Machine-learning estimates for possibly hypothetical materials (not calculations).

When the monoclinic Y2GeO5 (110)/marcasite-type RuN2 (010) interface is calculated with ML-r2SCAN+rVV10 with HSE06 band edges, the valence offset (film less substrate) is -2.7 eV.
When Ta15.5Si12.1Y6.9O49.8N15.7 glass is calculated with ML-r²SCAN (remark: a learned potential made the glass), the estimated gap with tail states is 2.9 eV.
When Y5Ni2Sn2 [Imm2, no. 44] is calculated with ML-r²SCAN, the shear modulus is 28 GPa.
We ran ML-HSE06 on the (010) surface of K2LiAc(BO3)2 [P21/c] (from the bulk band edges) and found that its ionization energy is 6.1 eV.
When a tin antisite on the sulfur site in Mg10Sn5S12O8 [R3, no. 146] is calculated with ML-r2SCAN with HSE06 band edges (remark: further charges may be stable), the transition level above valence band (0/-1) is 2.4 eV.
We ran ML-r2SCANh on K7NaNb8O16H16 [Pm] and found that its electronic permittivity is 4.1.
We ran ML-r2SCAN with HSE06 band edges on a mercury antisite on the barium site in Ba2HgWO6 [Fm-3m, no. 225] (at the chemical potential limit most favorable to the defect) (remark: further charges may be stable) and found that its formation energy with Fermi level in mid gap is 1.9 eV.
When C11H15Nb5O2 [P-1, no. 2] is calculated with ML-r2SCAN+rVV10, the electron effective mass is 7 electron masses.